Surrogate-model predictions

When Pm-3m HfRu(110) on Im-3m Ra(110) is calculated with surrogate r2SCAN+rVV10, the work of interfacial separation is 1.83 J/m².
We ran surrogate r2SCAN+rVV10 on Tl₂PtCl₆(111) with a Mo₃Ga(100) overlayer (remark: this method failed a lab check: work of separation) and found that its work of interfacial separation is 1.77 J/m².
When Sb₂TeSe₂(0001) with an InAs(111)A overlayer is calculated with surrogate r2SCAN+rVV10, the work of interfacial separation is 0.25 J/m².
We ran surrogate r2SCAN+rVV10 on CsS(011) with a CaNb₂O₆(100) overlayer and found that its work of interfacial separation is 0.93 J/m².
We ran surrogate r2SCAN+rVV10 on CaGa₄O₇(110) with a BaAg₅(0001) overlayer (remark: this method failed a lab check: work of separation) and found that its work of interfacial separation is 1.65 J/m².
When HfSe₃(101̄) with a Cs(110) overlayer is calculated with surrogate r2SCAN+rVV10 (remark: this method failed a lab check: work of separation), the work of interfacial separation is 1.06 J/m².
When Na(110) with a Cu₂GeTe₃(010) overlayer is calculated with surrogate r2SCAN+rVV10, the work of interfacial separation is 1.46 J/m².
We ran surrogate r2SCAN+rVV10 on CoSi(110) with a CrB(010) overlayer and found that its work of interfacial separation is 3.9 J/m².
When Mo₂N(100) with a CrB(111) overlayer is calculated with surrogate r2SCAN+rVV10, the work of interfacial separation is 3.87 J/m².
When NbGa₃(001) with a Na(110) overlayer is calculated with surrogate r2SCAN+rVV10, the work of interfacial separation is 1.2 J/m².
We ran surrogate r2SCAN+rVV10 on AgBr(110) with an Ir(110) overlayer (remark: this method failed a lab check: work of separation) and found that its work of interfacial separation is 1.83 J/m².
We ran surrogate r2SCAN+rVV10 on Fm-3m Pt(111) on I-42d MgSiAs2(001) (remark: this method failed a lab check: work of separation) and found that its work of interfacial separation is 3.07 J/m².
When Ti₂C(111) with a PaN(111) overlayer is calculated with surrogate r2SCAN+rVV10, the work of interfacial separation is 4.36 J/m².
When SrMg₂Sb₂(101̄1) with a Hf₂Si(001) overlayer is calculated with surrogate r2SCAN+rVV10 (remark: this method failed a lab check: work of separation), the work of interfacial separation is 1.6 J/m².
When ilmenite-type CaSnO₃(011̄2) with a K₂PtS₂(011) overlayer is calculated with surrogate r2SCAN+rVV10, the work of interfacial separation is 0.59 J/m².
We ran surrogate r2SCAN+rVV10 on MgSc₂S₄(110) with a ThP(100) overlayer (remark: this method failed a lab check: work of separation) and found that its work of interfacial separation is 0.95 J/m².
We ran surrogate r2SCAN+rVV10 on Im-3m W(110) on P21/c LaTaO4(100) (remark: this method failed a lab check: work of separation) and found that its work of interfacial separation is 1.35 J/m².
We ran surrogate r2SCAN+rVV10 on PdHg(101) with a ZrSiSe(001) overlayer and found that its work of interfacial separation is 0.7 J/m².
When a film of K(110) on anatase-type TiO₂(101) is calculated with surrogate r2SCAN+rVV10 (remark: this method failed a lab check: a work of adhesion's change between two substrates), the work of separation (WoS) is 1.05 J/m².
We ran surrogate r2SCAN+rVV10 on Zr₅Al₃C(0001) with a TiH₂(101) overlayer and found that its work of interfacial separation is 2.52 J/m².
We ran surrogate r2SCAN+rVV10 on B₆P(101̄1) with a tetragonal ZrO₂(100) overlayer and found that its work of interfacial separation is 1.79 J/m².
We ran surrogate r2SCAN+rVV10 on cubic CdS(110) with a ZrS₃(001) overlayer and found that its work of interfacial separation is 0.24 J/m².
When Sr₄As₂O(110) with a Ba₂ZnSb₂(110) overlayer is calculated with surrogate r2SCAN+rVV10, the work of interfacial separation is 0.78 J/m².
We ran surrogate r2SCAN+rVV10 on Y₄C₅(010) with a Zr₃O(112̄3) overlayer and found that its work of interfacial separation is 3.5 J/m².